Neural-network predictions (not simulated directly):

formula & symmetry & method & estimated least direct gap slope with log volume [eV] \\
\hline
Na2SrCl4 & Fd-3m & ML-r2SCAN meta-GGA & -2.8 \\
triclinic C$_{12}$H$_{11}$NO$_{2}$S & P$\bar{1}$ & ML-r2SCAN meta-GGA & 1.1 \\